{"formula": "YAsO4", "sg": "I41/amd, No. 141", "case": "carbon replacing oxygen", "xc": "ML-r2SCAN with HSE06 band edges", "remark": "further charges may be stable", "(+/0) level relative to the valence band maximum [eV]": 3.1}